Surrogate-model predictions for materials that may not exist (not simulated directly).

1. Ge–As–S glass (29 at.% Ge, 65 at.% As and 6 at.% S): ML-r²SCAN (remark: a learned potential made the glass) total dielectric constant (electronic + ionic) 18.1
2. Ga-Si-O-N glass (cation ratio Ga:Si = 67:33, N/(N+O) = 0.5): ML-r²SCAN (remark: a learned potential made the glass) total dielectric constant (electronic + ionic) 10.7
3. silicon-nitrogen glass (47 at.% Si and 53 at.% N, 2.558 g/cm3): ML-r²SCAN (remark: a learned potential made the glass) total dielectric constant (electronic + ionic) 8.5
4. amorphous Si68Sr32 oxynitride with 64% N: ML-r²SCAN (remark: a learned potential made the glass) total dielectric constant (electronic + ionic) 10.3